Estimates for ideal, clean interfaces

Cu₃Au(100) [Pm-3m] deposited on SrSb₂O₆(10-12) [P-31m] was studied in estimated r²SCAN+rVV10 (remark: this method failed a lab check: work of separation), where its ideal work of separation (W_sep) equals 1.7 J/m².